Surrogate-model predictions

| compound | space group | system | functional | binding energy (positive if they attract) (Te_O(-1) + Hf_i(-2) → Te_O–Hf_i(-3)) [eV] |
|---|---|---|---|---|
| HfO2 | Pca21 | Te on O's site next to interstitial Hf | ML-HSE06 | 0.87 |